Machine-learning estimates, not calculations

## B35 CoSn(0001)/cubic PdCu₃(111) junction
ML-estimated r2SCAN+rVV10 results
separation work: 3.66 J m⁻²

## cubic YPo(100)/monoclinic Cu₂GeS₃(010) junction
ML-estimated r2SCAN+rVV10 results
remark: this method failed a lab check: work of separation
separation work: 1.64 J m⁻²

## orthorhombic CaSnO₃(001)/cubic TbNiSb(110) junction
ML-estimated r2SCAN+rVV10 results
separation work: 2.04 J m⁻²

## t-HfO₂(100)/orthorhombic Ag₂BaSnSe₄(001) junction
ML-estimated r2SCAN+rVV10 results
separation work: 0.65 J m⁻²

## fcc Cu(111)/NaCl-type PaAs(100) junction
ML-estimated r2SCAN+rVV10 results
separation work: 2.25 J m⁻²

## tetragonal AgAlS₂(103)/cubic AlAs(110) junction
ML-estimated r2SCAN+rVV10 results
separation work: 1.11 J m⁻²

## cubic MnO(100)/tetragonal K₂MgH₄(001) junction
ML-estimated r2SCAN+rVV10 results
separation work: 0.53 J m⁻²

## orthorhombic Cu₃Ge(001)/trigonal SrZn₂As₂(10-11) junction
ML-estimated r2SCAN+rVV10 results
remark: this method failed a lab check: work of separation
separation work: 1.16 J m⁻²

## tetragonal Cu₂HgGeS₄(001)/cubic CuCl(100) junction
ML-estimated r2SCAN+rVV10 results
separation work: 0.98 J m⁻²

## P63/mmc Dy(10-10) on I4/mmm TiAl3(112)
ML-estimated r2SCAN+rVV10 results
separation work: 2.39 J m⁻²

## Fd-3m YIr2(100) on I-42d MgSiAs2(101)
ML-estimated r2SCAN+rVV10 results
remark: this method failed a lab check: work of separation
separation work: 2.52 J m⁻²

## cubic NbC(100)/trigonal Zr₅Te₆(11-20) junction
ML-estimated r2SCAN+rVV10 results
separation work: 1.65 J m⁻²

## cubic Cu₃TaS₄(100)/cubic ZnAl₂O₄(100) junction
ML-estimated r2SCAN+rVV10 results
separation work: 1.57 J m⁻²

## hexagonal ZrNi₃(10-10)/tetragonal TiH₂(101) junction
ML-estimated r2SCAN+rVV10 results
separation work: 3.23 J m⁻²

## hexagonal Nb₅N₆(0001)/trigonal CaMg₂N₂(0001) junction
ML-estimated r2SCAN+rVV10 results
remark: this method failed a lab check: work of separation
separation work: 1.96 J m⁻²

## tetragonal AgIn₅Se₈(001)/cubic Ge(100) junction
ML-estimated r2SCAN+rVV10 results
separation work: 0.49 J m⁻²

## orthorhombic AgCuS(110)/orthorhombic FeP₂(101) junction
ML-estimated r2SCAN+rVV10 results
separation work: 1.33 J m⁻²

## Pbcn V2C(110) on I4/m Nb5Te4(110)
ML-estimated r2SCAN+rVV10 results
separation work: 2.37 J m⁻²

## orthorhombic Ba₂ZnBi₂(010)/tetragonal CsAuCl₃(001) junction
ML-estimated r2SCAN+rVV10 results
separation work: 0.6 J m⁻²

## cubic ZnS(100)/tetragonal BaHI(001) junction
ML-estimated r2SCAN+rVV10 results
separation work: 0.22 J m⁻²

## I4/mcm Ta2Ni(110) on P21/c MoO2(010)
ML-estimated r2SCAN+rVV10 results
separation work: 4.05 J m⁻²

## Pm-3m SrMnO3(111) on R-3c LaAlO3(0001)
ML-estimated r2SCAN+rVV10 results
separation work: 1.99 J m⁻²

## PbFCl-type LaSF(001)/tetragonal AlInP₂(001) [zincblende (100)] junction
ML-estimated r2SCAN+rVV10 results
separation work: 0.93 J m⁻²

## cubic YPt₃(110)/hexagonal InN(11-20) junction
ML-estimated r2SCAN+rVV10 results
remark: this method failed a lab check: work of separation
separation work: 2.52 J m⁻²